Surrogate-model predictions

4H-SiC, interstitial vanadium diffusion, charge state +1 by ML-predicted r2SCAN meta-GGA -> migration barrier 2.95 eV
MgO in Fm-3m, arsenic replacing an oxygen atom beside silver substituting for magnesium by ML-predicted HSE06 (remark: shallow levels aren't counted) -> E_C − ε(0/-1) 3.53 eV
zinc-blende GaAs, Hf_Ga-Ta_Ga pair by ML-predicted HSE06 (remark: shallow levels aren't counted) -> +2/+1 level, VBM-referenced 0.59 eV
wurtzite GaN in P63mc, substitutional Zn on the Ga sublattice beside Sr in place of one Ga atom by ML-estimated HSE06 -> binding energy (positive if they attract) (Sr_Ga(-1) + Zn_Ga(-1) → Sr_Ga–Zn_Ga(-2)) -0.41 eV
monoclinic ZrO2, C at a Zr site next to Ta replacing a Zr atom by ML-HSE06 (remark: shallow levels aren't counted) -> E_C − ε(+1/-1) 1.21 eV
monoclinic HfO2 in P21/c, P on O's site next to interstitial N by surrogate HSE06 -> pair binding energy for a Fermi level at the conduction band's bottom -0.34 eV
wurtzite AlN in P63mc, 1NN complex of Sb substituting for Al with one Si atom in place of a host N atom by ML-estimated HSE06 -> reaction energy gain for Sb_Al(+2) + Si_N(+2) → Sb_Al–Si_N(+4) -0.79 eV
ZnO in P63mc, migration of interstitial nickel, wurtzite, charge 0 by ML-r2SCAN -> migration barrier 0.75 eV
rutile TiO2, Ni on Ti's site next to a vacancy of Ti by estimated HSE06 (remark: shallow levels aren't counted) -> -2/-5 thermodynamic level (from VBM) 1.24 eV
θ-Al2O3, Mg-on-Al substitution as a nearest neighbour of Sn at a site normally held by Al by ML-predicted HSE06 (remark: shallow levels aren't counted) -> thermodynamic charge transition level (+1/0) from the valence band 0.13 eV
cubic CaF2, Cu interstitial next to a single S atom replacing F by ML-HSE06 -> binding energy associated with S_F(+1) + Cu_i(+1) → S_F–Cu_i(+2) 0.71 eV
cubic ZnS, C at a S site paired with a V_Zn vacancy by estimated HSE06 -> binding energy for C_S(0) + v_Zn(0) → C_S–v_Zn(0) 2.27 eV